Formula & Method & Remark & Young's modulus of elasticity [GPa] \\
\hline
amorphous Sb31Ba8Se61 & ML-r2SCAN+rVV10 & a learned potential made the glass & 21 \\